Estimated by a model fitted to DFT

Q: What does ML-r²SCAN+rVV10 give for I4/mmm NbGa3(101) on P6422 TaSi2(10-10)?
A: The interface separation energy is 3.14 J/m^2.

Task: estimate the ML-r²SCAN+rVV10 result for fcc Cu(111) on monoclinic YNbO<sub>4</sub>(22-1) (remark: this method failed a lab check: work of separation).
Answer: interface separation energy 1.02 J/m^2

Task: estimate the ML-r²SCAN+rVV10 result for α-Tl(10-11) on hexagonal MoP(10-11).
Answer: interface separation energy 1.81 J/m^2

Q: What does ML-r²SCAN+rVV10 give for body-centered cubic Mo(110) on cubic LaRu<sub>2</sub>(110)?
A: The interface separation energy is 4.51 J/m^2.

Q: What does ML-r²SCAN+rVV10 give for tetragonal TiSb<sub>2</sub>(110) on tetragonal Hf<sub>3</sub>Si<sub>2</sub>(110)?
A: The interface separation energy is 3.04 J/m^2.

Q: What does ML-r²SCAN+rVV10 give for marcasite-type NiSb<sub>2</sub>(010) on orthorhombic Ba<sub>3</sub>P<sub>4</sub>(010) (remark: this method failed a lab check: work of separation)?
A: The interface separation energy is 0.87 J/m^2.

Q: What does ML-r²SCAN+rVV10 give for monoclinic MgV<sub>2</sub>O<sub>6</sub>(001) on tetragonal AgTaF<sub>6</sub>(110)?
A: The interface separation energy is 0.55 J/m^2.

Q: What does ML-r²SCAN+rVV10 give for body-centered cubic Ta(100) on tetragonal MoO<sub>2</sub>(101)?
A: The interface separation energy is 3.88 J/m^2.

Task: estimate the ML-r²SCAN+rVV10 result for monoclinic CoGe(100) on hexagonal VB<sub>2</sub>(10-12).
Answer: interface separation energy 3.6 J/m^2

Q: What does ML-r²SCAN+rVV10 give for Pm-3m AuZn(110) on Pm-3m RuAl(100)?
A: The interface separation energy is 3.82 J/m^2.

Q: What does ML-r²SCAN+rVV10 give for cubic TaIr<sub>3</sub>(110) on cubic TaN(100)?
A: The interface separation energy is 4.01 J/m^2.

Q: What does ML-r²SCAN+rVV10 give for L12 ScRh<sub>3</sub>(100) on tetragonal Ta<sub>2</sub>Si(101)?
A: The interface separation energy is 5.36 J/m^2.

Task: estimate the ML-r²SCAN+rVV10 result for hexagonal Mg(10-10) on α-Co<sub>2</sub>Si(001).
Answer: interface separation energy 2.49 J/m^2

Q: What does ML-r²SCAN+rVV10 give for CsCl-type ErMg(110) on cubic LaRu<sub>2</sub>(100)?
A: The interface separation energy is 3.09 J/m^2.

Q: What does ML-r²SCAN+rVV10 give for Fd-3m HfMo2(100) on Im-3m Na(110)?
A: The interface separation energy is 1.49 J/m^2.

Task: estimate the ML-r²SCAN+rVV10 result for tetragonal BaNb<sub>4</sub>O<sub>6</sub>(001) on trigonal Ta<sub>2</sub>C(01-11).
Answer: interface separation energy 2.19 J/m^2

Task: estimate the ML-r²SCAN+rVV10 result for orthorhombic Sr<sub>2</sub>In<sub>2</sub>O<sub>5</sub>(100) on cubic ScNiSb(100).
Answer: interface separation energy 2.64 J/m^2

Task: estimate the ML-r²SCAN+rVV10 result for inverse perovskite Ti<sub>3</sub>InN(100) on trirutile MgSb<sub>2</sub>O<sub>6</sub>(100) (remark: this method failed a lab check: work of separation).
Answer: interface separation energy 4.56 J/m^2

Q: What does ML-r²SCAN+rVV10 give for tetragonal MoB(001) on sillenite-type Bi<sub>12</sub>SiO<sub>20</sub>(100) (remark: this method failed a lab check: work of separation)?
A: The interface separation energy is 1.4 J/m^2.

Q: What does ML-r²SCAN+rVV10 give for orthorhombic PtSi(100) on cubic TiN(100)?
A: The interface separation energy is 2.07 J/m^2.

Task: estimate the ML-r²SCAN+rVV10 result for trigonal SiO<sub>2</sub>(01-11) on cubic SrCl<sub>2</sub>(110).
Answer: interface separation energy 1.08 J/m^2

Task: estimate the ML-r²SCAN+rVV10 result for hexagonal BaAgSb(0001) on tetragonal TlInTe<sub>2</sub>(100).
Answer: interface separation energy 0.55 J/m^2

Task: estimate the ML-r²SCAN+rVV10 result for orthorhombic Sr<sub>2</sub>SnS<sub>4</sub>(100) on cubic CuCl(110).
Answer: interface separation energy 0.57 J/m^2

Task: estimate the ML-r²SCAN+rVV10 result for cubic AgBr(100) on hexagonal CdS(10-10).
Answer: interface separation energy 0.57 J/m^2

Task: estimate the ML-r²SCAN+rVV10 result for tetragonal HgCdTe<sub>2</sub>(100) [zincblende (110)] on orthorhombic KO(010).
Answer: interface separation energy 0.31 J/m^2

Q: What does ML-r²SCAN+rVV10 give for hexagonal TaSi<sub>2</sub>(10-10) on cubic YP(100)?
A: The interface separation energy is 2.03 J/m^2.

Q: What does ML-r²SCAN+rVV10 give for B1 NdSb(100) on cubic Si(110) (remark: this method failed a lab check: work of separation)?
A: The interface separation energy is 1.47 J/m^2.

Q: What does ML-r²SCAN+rVV10 give for CaCu5-type ThIr<sub>5</sub>(0001) on rhombohedral InF<sub>3</sub>(0001) (remark: this method failed a lab check: work of separation)?
A: The interface separation energy is 1.78 J/m^2.

Q: What does ML-r²SCAN+rVV10 give for hexagonal Zn(0001) on hexagonal Nb<sub>3</sub>Se<sub>4</sub>(10-10)?
A: The interface separation energy is 1.22 J/m^2.

Q: What does ML-r²SCAN+rVV10 give for cubic NiAl(110) on MgCu2-type ZrW<sub>2</sub>(110)?
A: The interface separation energy is 3.89 J/m^2.

Task: estimate the ML-r²SCAN+rVV10 result for monoclinic CuAl(001) on trigonal SrMg<sub>2</sub>Bi<sub>2</sub>(0001) (remark: this method failed a lab check: work of separation).
Answer: interface separation energy 1.47 J/m^2

Q: What does ML-r²SCAN+rVV10 give for antifluorite Ir<sub>2</sub>P(110) on face-centered cubic Pd(110)?
A: The interface separation energy is 4.11 J/m^2.